Output of a DFT surrogate for real and hypothetical materials (not first-principles results).

ML-HSE06 with spin–orbit coupling run on Ga0.5In0.5P/aluminum arsenide (substrate: AlP(001)) (remark: this method failed a lab check) finished: electron barrier from the first layer into the second = -0.34 eV
ML-HSE06 with spin–orbit coupling run on Ga0.875In0.125N/Mg0.375Cd0.25Zn0.375O (substrate: Mg0.3125Zn0.6875O(0001)) (remark: this method failed a lab check) finished: electron barrier from the first layer into the second = -0.09 eV
ML-HSE06 with spin–orbit coupling run on InAs/In0.0625Al0.625Ga0.3125As0.875Sb0.125 on GaAs(001) (remark: this method failed a lab check) finished: electron barrier from the first layer into the second = 0.93 eV
ML-HSE06 with spin–orbit coupling run on In0.6875Ga0.3125As/In0.125Al0.1875Ga0.6875As on In0.625Al0.375As(001) (remark: this method failed a lab check) finished: electron barrier from the first layer into the second = 0.40 eV
ML-HSE06 with spin–orbit coupling run on Al0.8125In0.1875N/Zn0.625Mg0.375O (substrate: GaN(0001)) (remark: this method failed a lab check) finished: electron barrier from the first layer into the second = -0.17 eV
ML-HSE06 with spin–orbit coupling run on gallium antimonide/GaSb0.3125As0.6875 (substrate: InP(001)) (remark: this method failed a lab check) finished: electron barrier from the first layer into the second = -0.55 eV
ML-HSE06 with spin–orbit coupling run on Hg0.25Zn0.5625Cd0.1875S0.5625Se0.25Te0.1875/Al0.3125Ga0.6875As0.1875Sb0.8125 on GaAs(001) (remark: this method failed a lab check) finished: electron barrier from the first layer into the second = 0.65 eV
ML-HSE06 with spin–orbit coupling run on In0.1875Al0.1875Ga0.625As/CdS on InP(001) (remark: this method failed a lab check) finished: electron barrier from the first layer into the second = -0.27 eV
ML-HSE06 with spin–orbit coupling run on indium arsenide/Hg0.1875Cd0.5Mg0.3125S (substrate: InP(001)) (remark: this method failed a lab check) finished: electron barrier from the first layer into the second = 0.38 eV
ML-HSE06 with spin–orbit coupling run on Al0.875In0.125N/Zn0.875Cd0.125O (substrate: ZnO(10−10)) (remark: this method failed a lab check) finished: electron barrier from the first layer into the second = -1.13 eV
ML-HSE06 with spin–orbit coupling run on Ga0.6875In0.3125As/germanium (substrate: In0.875Al0.125P(110)) (remark: this method failed a lab check) finished: electron barrier from the first layer into the second = -0.01 eV
ML-HSE06 with spin–orbit coupling run on InSb0.0625As0.9375/In0.9375Ga0.0625As0.8125P0.1875 (substrate: InAs(001)) (remark: this method failed a lab check) finished: electron barrier from the first layer into the second = 0.09 eV